Output of a DFT surrogate for possibly hypothetical materials

[ML-r2SCAN+rVV10] film of CoB (001) on TaO2 (100): work function of CoB minus that of TaO2 = 0.6 eV
[ML-r2SCAN + spin-orbit coupling] Pd2Sr(FeO4)2 (R-3m, no. 166): valence-band spin-splitting energy = 0.0 meV
[ML-r2SCAN meta-GGA] PrCrB4 (Pbam) (remark: 4f moments left out): abs((N_↑ − N_↓)/(N_↑ + N_↓)) at EF = 0 %
[ML-r2SCAN meta-GGA] CuAu2ZnAl (P21/m): formation energy per atom including spin-orbit coupling = -0.2 eV per atom
[ML-r2SCAN meta-GGA] Zr2Cu2Al15 (R-3m, no. 166): ε″ (interband, 2 eV) = 29
[ML-r2SCAN meta-GGA] Sr2PdIrAl4 (Amm2, no. 38): minimum unscreened plasma frequency = 2.9 eV
[ML-r2SCAN meta-GGA] MgAl2Ga6Pd16Pt3 (R-3m, no. 166): ε″ (interband, 5 eV) = 5.9
[ML-r2SCAN meta-GGA] ZrCrSc4 (R3m): density of states at the Fermi level = 0.9 per eV per atom
[ML-r2SCAN meta-GGA] Ca2Pd3P3 (Immm): CIELAB lightness L* = 69
[ML-r2SCAN meta-GGA] V5Zr11 (P4/mmm, no. 123): ε″ (interband, 1.5 eV) = 25
[ML-r2SCAN meta-GGA] RbBa2(BO3)F2 (R32), at 300 K: lattice thermal conductivity at a crystallite size of 100 nm = 0.9 W/(m·K)
[ML-r2SCAN meta-GGA] Ga2FePdAu4 (Immm, no. 71): daylight transmission at 10 nm thickness = 21 %
[ML-r2SCAN meta-GGA] PdSc6Se3S2 (C2/m): minimum unscreened plasma frequency = 2.1 eV
[ML-r2SCAN+U] Y3FeO6 (Cmc21), at 300 K: median heat-carrier MFP = 44 nm
[ML-r2SCAN meta-GGA] NiRhPtP (P4/nmm): reflectivity at the dip = 46 %
[ML-HSE06 hybrid DFT] MnAlTe2 (P-1, no. 2): estimated Eg^dir (with SOC) = 1.3 eV
[ML-r2SCAN+rVV10] Sb(0001) on MgGa2O4(001) (spinel structure): interlayer distance at the interface = 3.1 Å
[ML-r2SCAN+rVV10] film of ZnTe (110) on ZnSe (111)A: minimum distance across the interface d_min = 2.5 Å
[ML-r2SCAN meta-GGA] Ti13Cu2AgOs2Au4 (Cmmm, no. 65): lowest plasmon energy ħω_pl = 13 eV
[ML-r2SCAN+rVV10 shifted to the HSE06 gap] SrMg2H6 (P4/mmm, no. 123): direct absorption edge (α = 10 μm⁻¹) = 5.1 eV
[ML-HSE06 hybrid DFT] CoGaAl2O6 (P2/c): estimated Eg^SOC = 4.0 eV
[ML-HSE06 hybrid DFT] K3Rb3Sn2F14 (Cm): below-gap reflectance = 0.028
[ML-r2SCAN meta-GGA] KTa(PO4)2 (C2/c): highest longitudinal-optic mode frequency at the Brillouin zone centre = 1286 cm-1
[ML-r2SCAN meta-GGA] Y2Mo2Ge2C (I4/mmm): transport spin polarization = 6 %